# Properties predicted by machine learning for known or invented materials (not first-principles results)

Compound  Symmetry  Case  Method  Remark  Result
Fe1 Ge1 Zr2  P2_1/m, monoclinic  (1 0 1) slab  ML-r2SCAN  -  work function 3.71 eV
Si(100) with a Rh2Sn overlayer, with interfacial Ge  -  -  ML-r2SCAN with HSE06 band edges  this method failed a lab check  n-type SBH 0.64 eV
KAcO2  R-3m  -  ML-r2SCAN  -  electron band mass 0.48 m0
glassy Ge–Sb–Te (6 at.% Ge, 19 at.% Sb and 75 at.% Te)  -  -  ML-r2SCAN+rVV10  a learned potential made the glass  elastic modulus 20.8 GPa
Bi1 Sn1 Zn3  Pnma, orthorhombic  -  ML-r2SCAN  -  modulus of elasticity in shear 19.0 GPa
AlN/In0.25Al0.5625Ga0.1875N on AlN(10−10)  -  -  ML-HSE06 + spin-orbit coupling  this method failed a lab check  CBM of In0.25Al0.5625Ga0.1875N relative to AlN -1.43 eV
BaUSb2S8  P42/mbc  at 300 K  ML-r2SCAN+rVV10  -  κ_lat without phonon-isotope scattering 1.13 W/(m K)
B9H12C3N8O8  P-1  -  ML-r2SCAN+rVV10  without LO-TO splitting  top zone-centre optical mode 3544 cm⁻¹
Ir2O(SeO3)2  Pba2  interstitial H  ML-r2SCAN+rVV10 with HSE06 band edges  further charges may be stable  (0/-1) level relative to the valence band maximum 1.83 eV
amorphous Ti51Al49 oxynitride with 80% N  -  -  ML-r2SCAN+rVV10  a learned potential made the glass  ΔE_f -1.86 eV per atom
Ac2 Al2 Ba1 O9 Ti1  P6_3/mmc, hexagonal  -  ML-r2SCAN  -  modulus of elasticity in shear 113 GPa
B1 Li2 O3 Rb1  Pnma, orthorhombic  (1 1 1) slab  ML-r2SCAN+rVV10  -  surface energy per unit area 0.63 J m⁻²